A fitted model's guesses for real and hypothetical materials (not calculations).

- junction between Al$_{0.5625}$Ga$_{0.4375}$As$_{0.75}$P$_{0.25}$ and Al$_x$Ga$_{1-x}$As (x = 0.5), coherently strained to (110)-oriented GaAs$_{0.1875}$P$_{0.8125}$: ML-HSE06 + spin-orbit coupling (remark: this method failed a lab check) electron barrier from the first layer into the second 0.03 eV
- junction between In$_{0.625}$Ga$_{0.375}$As$_{0.9375}$P$_{0.0625}$ and Al$_x$Ga$_{1-x}$Sb (x = 0.625), coherently strained to (110)-oriented Hg$_{0.3125}$Cd$_{0.6875}$S: ML-HSE06 + spin-orbit coupling (remark: this method failed a lab check) electron barrier from the first layer into the second 0.89 eV
- junction between In$_{0.1875}$Al$_{0.8125}$As$_{0.6875}$P$_{0.3125}$ and GaAs$_{1-x}$P$_x$ (x = 0.5625), coherently strained to (001)-oriented InP: ML-HSE06 + spin-orbit coupling (remark: this method failed a lab check) electron barrier from the first layer into the second -0.14 eV
- In0.8125Ga0.1875As0.375P0.625/In0.5625Ga0.4375P on In0.375Ga0.625As(001): ML-HSE06 + spin-orbit coupling (remark: this method failed a lab check) electron barrier from the first layer into the second 0.32 eV
- junction between Si$_{1-x}$Ge$_x$ (x = 0.34375) and Ge, coherently strained to (001)-oriented Ge: ML-HSE06 + spin-orbit coupling (remark: this method failed a lab check) electron barrier from the first layer into the second 0.49 eV
- Mg0.375Zn0.625O/In0.25Al0.5Ga0.25N on GaN(0001): ML-HSE06 + spin-orbit coupling (remark: this method failed a lab check) electron barrier from the first layer into the second -0.32 eV
- junction between InAs and In$_x$Al$_{1-x}$P (x = 0.25), coherently strained to (110)-oriented In$_{0.875}$Al$_{0.125}$As: ML-HSE06 + spin-orbit coupling (remark: this method failed a lab check) electron barrier from the first layer into the second 0.56 eV
- AlAs0.375Sb0.625/In0.25Ga0.75As0.6875Sb0.3125 on InAs0.5P0.5(001): ML-HSE06 + spin-orbit coupling (remark: this method failed a lab check) electron barrier from the first layer into the second -0.81 eV
- junction between In$_{0.5}$Ga$_{0.5}$As$_{0.5}$P$_{0.5}$ and Al$_x$Ga$_{1-x}$As (x = 0.3125), coherently strained to (001)-oriented GaAs: ML-HSE06 + spin-orbit coupling (remark: this method failed a lab check) electron barrier from the first layer into the second 0.35 eV
- junction between MgS$_{1-x}$Se$_x$ (x = 0.0625) and Cd$_x$Mg$_{1-x}$S (x = 0.875), coherently strained to (110)-oriented GaAs: ML-HSE06 + spin-orbit coupling (remark: this method failed a lab check) electron barrier from the first layer into the second -1.21 eV
- junction between In$_x$Ga$_{1-x}$As (x = 0.125) and In$_{0.3125}$Al$_{0.6875}$As$_{0.9375}$P$_{0.0625}$, coherently strained to (001)-oriented InP: ML-HSE06 + spin-orbit coupling (remark: this method failed a lab check) electron barrier from the first layer into the second 0.68 eV
- junction between Zn$_x$Cd$_{1-x}$Se (x = 0.1875) and HgS, coherently strained to (001)-oriented ZnSe: ML-HSE06 + spin-orbit coupling (remark: this method failed a lab check) electron barrier from the first layer into the second -0.90 eV
- junction between In$_{0.625}$Al$_{0.375}$As$_{0.5}$Sb$_{0.5}$ and In$_{0.6875}$Al$_{0.125}$Ga$_{0.1875}$As, coherently strained to (110)-oriented GaSb: ML-HSE06 + spin-orbit coupling (remark: this method failed a lab check) electron barrier from the first layer into the second -0.72 eV
- junction between Hg$_x$Mg$_{1-x}$S (x = 0.5) and Si$_{1-x}$Ge$_x$ (x = 0.125), coherently strained to (001)-oriented AlAs: ML-HSE06 + spin-orbit coupling (remark: this method failed a lab check) electron barrier from the first layer into the second 0.15 eV
- junction between ZnSe$_{1-x}$Te$_x$ (x = 0.5) and In$_x$Ga$_{1-x}$P (x = 0.5), coherently strained to (001)-oriented GaAs: ML-HSE06 + spin-orbit coupling (remark: this method failed a lab check) electron barrier from the first layer into the second -0.31 eV
- junction between Zn$_x$Cd$_{1-x}$Te (x = 0.0625) and In$_x$Al$_{1-x}$Sb (x = 0.75), coherently strained to (110)-oriented InSb: ML-HSE06 + spin-orbit coupling (remark: this method failed a lab check) electron barrier from the first layer into the second -0.28 eV